Estimates for ideal, clean interfaces

ML-estimated r2SCAN+rVV10 run on film of fluorite-type NiSi2(111) on tetragonal CuAl2(110) finished: W_sep = 2 J/m^2
ML-estimated r2SCAN+rVV10 run on film of tetragonal V3B2(100) on hexagonal TiB2(10-11) finished: W_sep = 4.65 J/m^2
ML-estimated r2SCAN+rVV10 run on I4/mmm La2BiO2(101) on I41md NbP(101) finished: W_sep = 1.73 J/m^2
ML-estimated r2SCAN+rVV10 run on film of cubic InAs(110) on rock-salt NdN(100) finished: W_sep = 0.71 J/m^2